# Approximate values from a learned model for materials that may not exist

Crystal, Functional, Remark, Result
glassy Si0.58Al0.3Y0.12O1.236N0.369, ML-HSE06, a learned potential made the glass, estimated gap with tail states 4.67 eV
glassy Si21Se46S33, ML-HSE06, a learned potential made the glass, estimated gap without tail states 3.02 eV
amorphous Si16S84, ML-r2SCAN+D3, a learned potential made the glass, estimated gap without tail states 2.70 eV
amorphous Sc54Se42Ti4 oxide, ML-HSE06, a learned potential made the glass, estimated gap with tail states 4.56 eV
glassy As32Sb8Te25Se35, ML-HSE06, a learned potential made the glass, estimated gap without tail states 1.69 eV
amorphous Ta45Si35Mg20 oxynitride with 18% N, ML-r2SCAN, a learned potential made the glass, estimated gap with tail states 2.91 eV
glassy (Al2O3)0.325(SiO2)0.556(SrO)0.119, ML-r2SCAN, a learned potential made the glass, estimated gap with tail states 4.41 eV
glassy As56Sb7Se37, ML-HSE06, a learned potential made the glass, estimated gap without tail states 1.85 eV
amorphous Si59Mg24Ta17 oxynitride with 29% N, ML-HSE06, a learned potential made the glass, estimated gap with tail states 3.81 eV
glassy Si8Sb10Te82, ML-HSE06, a learned potential made the glass, estimated gap without tail states 1.22 eV
amorphous Ge28Si10Se62, ML-HSE06, a learned potential made the glass, estimated gap without tail states 2.27 eV
glassy Ge30Te63Se7, ML-r2SCAN+D3, a learned potential made the glass, estimated gap without tail states 0.95 eV